Machine-learning estimates, not calculations

estimated r2SCAN+rVV10 gives Fm-3m Ir(111) on Pnma Ni2Si(001) an interfacial work of separation of 4.9 J m⁻². estimated r2SCAN+rVV10 predicts that Cmcm YGe(001) on Fm-3m Al(110) has an interfacial work of separation of 1.9 J m⁻².